Values estimated by a neural network for materials that may not exist:

[ML-r²SCAN] monoclinic CaMo2S4 [#12]: max. atomic moment = 1.01 Bohr magnetons